Machine-learning estimates, not calculations

Calculations on vanadium in an interstitial position paired with Cu in an interstitial position in diamond cubic Si (space group Fd-3m) with ML-predicted hybrid DFT (HSE06) (remark: shallow levels aren't counted) yield a (+/0) thermodynamic transition level below the conduction band edge of 0.45 eV. With estimated HSE06, we obtain for an empty O lattice site paired with interstitial Sc at nearest-neighbour distance in bixbyite Sc2O3 (remark: shallow levels aren't counted) a depth of the +4/+3 level below the CBM of 2.95 eV.